| Compound | Symmetry | Case | Theory | Remark | Result |
|---|---|---|---|---|---|
| cubic Ba3PbO(210) slab | Pm-3m, no. 221 | - | ML-r2SCAN | - | work function 2.29 eV |
| SnCd2Cl6 | P-31m | - | ML-r²SCAN+rVV10 | - | electron effective mass 0.60 mₑ |
| trigonal Sr3Bi2MgO9(0001) slab | P-3m1, no. 164 | - | ML-r²SCAN+rVV10 | - | ionization energy 4.92 eV |
| orthorhombic Ge2S3 | Pnma, no. 62 | S_i diffusion, path: the easiest | ML-r²SCAN+rVV10 on a learned potential's paths | - | diffusion barrier 0.45 eV |
| monoclinic diphosphorus trisulfide | P21/c, no. 14 | - | ML-r²SCAN+rVV10 | - | mean κ_lat at 300 K with no phonon–isotope scattering (r2SCAN phonon BTE) 4.4 W/m·K |
| orthorhombic BaAl4O7 | Pmn21, no. 31 | Cr at the Al position | ML-r²SCAN with HSE06 band edges | further charges may be stable | ε(+1/0) − Ev 3.42 eV |
| triclinic RbZnBP2O8 | P-1, no. 2 | - | ML-r2SCAN | - | estimated VBM–CBM gap 5.65 eV |
| monoclinic BaSSe | C2, no. 5 | - | ML-r²SCAN+rVV10 | - | electron effective mass 0.48 mₑ |
| orthorhombic LaNiCu(001) slab | Pnma, no. 62 | - | ML-BEEF-vdW, on RPBE's structures | - | ΔE_ads of H* (DFT, BEEF-vdW) -0.49 eV |
| triclinic Ba2Ni2GeBi4S12 | P1, no. 1 | - | ML-DD-r²SCANH with spin-orbit coupling | - | estimated VBM–CBM gap 1.68 eV |
| orthorhombic TlCd2F5 | Cmcm, no. 63 | F/Cd site exchange, charge: 0 | ML-r2SCAN | - | energy required to interchange two atoms on nearby lattice sites 2.88 eV |
| triclinic Ni5O2(PO4)2(110) slab | P-1, no. 2 | from the bulk band edges | ML-r2SCAN | - | ionization energy 6.62 eV |
| monoclinic RbMgInP2 | C2/m, no. 12 | - | ML-r²SCAN+rVV10 | - | estimated VBM–CBM gap 1.47 eV |
| Al0.4375Ga0.5625N/In0.25Ga0.75N on GaN(10−10) | - | - | ML-HSE06 + spin-orbit coupling | this method failed a lab check | valence-band edge of Al0.4375Ga0.5625N above that of In0.25Ga0.75N -0.49 eV |
| trigonal FeP9Ir2 | P31, no. 144 | Ir/P site exchange, charge: 0 | ML-r2SCAN | - | energy required to interchange two atoms on nearby lattice sites 3.70 eV |
| Ag(111)/InSe(0001) (P-6m2) Schottky contact | - | - | ML-r²SCAN+rVV10 with HSE06 band edges | this method failed a lab check | electron Schottky barrier -0.27 eV |
| orthorhombic Y2CuSn | Amm2, no. 38 | - | ML-r²SCAN, quasi-harmonic to first order | - | r²SCAN orientation-averaged coefficient of linear thermal expansion at 300 K 12.0 10⁻⁶/K |
| cubic Th16Ga15In16 | I-43m, no. 217 | neutral In monovacancy, indium-rich environment | ML-r2SCAN | - | formation energy E_f 1.55 eV |
| tetragonal calcium molybdate(001) slab | I41/a, no. 88 | - | ML-r²SCAN+rVV10 | - | γ_surf 0.71 J/m2 |
| monoclinic Ba4Ga2O7 | P21/c, no. 14 | C at the O position | ML-r²SCAN with HSE06 band edges | further charges may be stable | ε(0/−1) − Ev 2.95 eV |
| a-Ge–As–Te–Se (16 at.% Ge, 25 at.% As, 47 at.% Te and 12 at.% Se) | - | - | an ML model of a learned potential | - | mass density (ρ) 5.03 g cm⁻³ |
| cubic La4AgGa12 | Im-3m, no. 229 | - | ML-r2SCAN | - | estimated VBM–CBM gap 0.00 eV |
| monolayer ZrNCl on ZrSiSe | - | - | ML-r²SCAN+rVV10 | - | rigid work of separation 0.23 J/m2 |
| amorphous La56Si37Ta7 oxide | - | - | an ML model of a learned potential | - | mass density (ρ) 5.22 g cm⁻³ |